{"compound": "CrHf2N2", "space_group": "I4/mmm", "method": "ML-r²SCAN", "interband ε_2 at 1 eV": 13}
{"compound": "Pd3Sb2S2", "space_group": "R-3m", "method": "ML-r²SCAN", "interband ε_2 at 1 eV": 36}
{"compound": "Ca5ScPd2Rh3", "space_group": "P63/mmc", "method": "ML-r²SCAN", "interband ε_2 at 1 eV": 26}
{"compound": "Mn4Ni7Sn6", "space_group": "Im-3m", "method": "ML-r²SCAN", "interband ε_2 at 1 eV": 37}
{"compound": "MgNi4Zn5", "space_group": "P4/mmm", "method": "ML-r²SCAN", "interband ε_2 at 1 eV": 33}
{"compound": "YCo3", "space_group": "P312", "method": "ML-r²SCAN", "interband ε_2 at 1 eV": 44}
{"compound": "Sr2Cu6P3", "space_group": "P-62m", "method": "ML-r²SCAN", "interband ε_2 at 1 eV": 10}
{"compound": "NiPtZn6", "space_group": "Fmmm", "method": "ML-r²SCAN", "interband ε_2 at 1 eV": 28}
{"compound": "Zn2Ga2Si", "space_group": "P-3m1", "method": "ML-r²SCAN", "interband ε_2 at 1 eV": 64}
{"compound": "Sr3Mg2Hg4Ir6", "space_group": "I4/mmm", "method": "ML-r²SCAN", "interband ε_2 at 1 eV": 32}
{"compound": "La3Rh7Mg2", "space_group": "R-3m", "method": "ML-r²SCAN", "interband ε_2 at 1 eV": 52}
{"compound": "Mg8Pd2Zn", "space_group": "Cm", "method": "ML-r²SCAN", "interband ε_2 at 1 eV": 38}
{"compound": "Mg3Cu7In2", "space_group": "I4/mmm", "method": "ML-r²SCAN", "interband ε_2 at 1 eV": 11}
{"compound": "Ca2La2Co2CuSn", "space_group": "P3m1", "method": "ML-r²SCAN", "interband ε_2 at 1 eV": 30}
{"compound": "Mg3Ge11As12W9", "space_group": "R3m", "method": "ML-r²SCAN", "interband ε_2 at 1 eV": 6}
{"compound": "MoAl", "space_group": "P4/nmm", "method": "ML-r²SCAN", "interband ε_2 at 1 eV": 10}